{"formula": "Ta3Nb3Sn2", "sg": "R32", "xc": "ML-PBEsol + SOC", "electron-phonon resistivity at 300 K [μΩ·cm]": 137}
{"formula": "Bi2OSe2", "sg": "P4/nmm", "case": "interstitial hydrogen", "xc": "an ML model of the study of a defect (r2SCAN+rVV10, against HSE06's band edges)", "remark": "further charges may be stable", "defect formation energy for a midgap Fermi level, minimized over the allowed atomic chemical potentials [eV]": 0.72}
{"formula": "VCoCs2S4", "sg": "Fddd", "case": "vacant sulfur site", "xc": "ML-r2SCAN with HSE06 band edges", "remark": "further charges may be stable", "(+/0) donor level above the valence band [eV]": 0.97}
{"formula": "ZrBi3Rb3S8", "sg": "R-3m", "xc": "ML-r2SCAN+rVV10", "hole eff. mass [mₑ]": 1.07}
{"formula": "glassy cobalt-boron-nitrogen (22 at.% Co, 13 at.% B and 65 at.% N)", "xc": "ML-r2SCAN", "remark": "a learned potential made the glass", "material density [g cm⁻³]": 4.31}
{"formula": "CuAu(101)/SrO(110) interface", "xc": "ML-r2SCAN+rVV10", "remark": "this method failed a lab check", "work of separation W_sep [J/m^2]": 1.27}
{"formula": "Zn4BeS5", "sg": "I-4m2", "case": "Br on S's site, in the growth that favours it most", "xc": "ML-r2SCAN with HSE06 band edges", "remark": "further charges may be stable", "defect formation energy E^f for a mid-gap Fermi level [eV]": 0.55}
{"formula": "GaRh2Gd", "sg": "Pmma", "xc": "ML-r2SCAN", "compression modulus [GPa]": 135}
{"formula": "ZnPdF6", "sg": "R-3", "xc": "ML-r2SCAN", "ion-clamped dielectric constant": 3.39}
{"formula": "InAs0.875Sb0.125/Al0.4375Ga0.5625As0.5Sb0.5 on In0.49Ga0.51As(110)", "xc": "ML-HSE06 + SOC", "remark": "this method failed a lab check", "conduction band discontinuity ΔEc (positive if higher in Al0.4375Ga0.5625As0.5Sb0.5) [eV]": 0.94}
{"formula": "GeBi4Te7", "sg": "P-3m1", "xc": "ML-r2SCAN+rVV10", "mean κ_lat at room temperature with no phonon–isotope scattering (r2SCAN phonon BTE) [W m⁻¹ K⁻¹]": 1.13}
{"formula": "CaYTe2", "sg": "P4/mmm", "xc": "ML-r2SCAN", "compression modulus [GPa]": 53}
{"formula": "N in Al at 650 K", "xc": "ML-r2SCAN", "segregation free energy at grain boundaries (ΔF_seg) [eV]": -0.34}
{"formula": "ekanite (ThCa2Si8O20)", "case": "niobium at the thorium position, in the growth that favours it most", "xc": "ML-r2SCAN with HSE06 band edges", "remark": "further charges may be stable", "defect formation energy E^f for a mid-gap Fermi level [eV]": 2.59}
{"formula": "Rh2In30Sc3Y25", "sg": "Immm", "xc": "ML-r2SCAN", "E_f [eV atom⁻¹]": -0.63}
{"formula": "Tl3Pa2K3S8", "sg": "Cmmm", "xc": "ML-r2SCAN", "E_f [eV atom⁻¹]": -1.40}